Output of a DFT surrogate for known or invented materials (not first-principles results):

When KIn3Cu3Pt3Rh3 (C2/m) is calculated with ML-r2SCAN, the mean interband ε2 from 800 to 2500 nm is 36.5.

When LiCa2F5 (#133) is calculated with ML-r2SCAN, the electron density of states mass is 0.67 m_e.